Provenance: each value below was estimated by a machine-learned model emulating the named method, and none was calculated or measured. Some random noise has been added.

If you need the neutral-pair binding energy (positive when the pair is more stable than its separate neutral parts) for the first-neighbour pair formed by a single O vacancy and Zn at an interstitial site in HfZrO4, ML-estimated HSE06 gives 1.9 eV.
Density functional theory with ML-estimated HSE06 puts the pair binding energy (neutral charge states, negative if unbound) for the nearest-neighbour configuration of a single Si atom replacing Ge and one Si atom in place of a host Ge atom in rutile GeO2 at about 0.28 eV.
At the ML-estimated HSE06 level, the neutral-pair binding energy (positive when the pair is more stable than its separate neutral parts) for a pair of adjacent defects in monolayer MoS2 comprising N occupying one S site and a single Cu adatom is 2.30 eV.
For a single Ru atom replacing Hf directly beside a single In atom replacing Hf in HfO2 (Pca21) (remark: all defects neutral), we find the ML-estimated HSE06 defect-defect binding energy to be 1.3 eV.
Next is a complex of H on the O sublattice and a single As atom replacing O at nearest-neighbour separation in HfO2 (Pca21), where ML-estimated HSE06 puts the pair binding strength (energy by which the neutral pair lies below its separate neutral constituents) at 0.21 eV.
Q: What is the ML-estimated HSE06 binding energy (drop in energy from two distant neutral defects to one neutral pair) for zinc-blende BAs containing an extra Sc atom between lattice sites and Sn at a site normally held by B as nearest neighbours? A: 0.04 eV.
Modelling the Ga monovacancy paired with the Te_O substitutional defect at nearest-neighbour distance in β-Ga2O3 (remark: all defects neutral) with ML-estimated HSE06, one finds that the pair binding energy is 6.7 eV.
For the Se-on-O substitution immediately neighbouring Br occupying one O site in rock-salt MgO, the binding energy (energy released when two neutral defects form a neutral pair) expected from ML-estimated HSE06 is 0.0 eV.
[ML-estimated HSE06] The binding energy (cost of moving the two defects far apart, all species neutral) for the 1NN complex of a vacancy left by a missing As atom with substitutional Re on the Ga site in zinc-blende GaAs is about 1.3 eV.
ML-estimated HSE06 predicts the pair binding strength (energy by which the neutral pair lies below its separate neutral constituents) for one Ca atom in place of a host Si atom directly beside interstitial Zr in orthorhombic Si2N2O to be 7.8 eV.
This section concerns the 1NN complex of one H atom in place of a host O atom with La substituting for Mg in MgO (Fm-3m), whose defect binding energy (pair and separate parts all uncharged, positive means bound) in ML-estimated HSE06 is 2.83 eV.
In the ML-estimated HSE06 description of a single B interstitial adjacent to the Ag_Ce substitutional defect in CeO2 (Fm-3m), the defect binding energy (pair and separate parts all uncharged, positive means bound) is 4.8 eV.
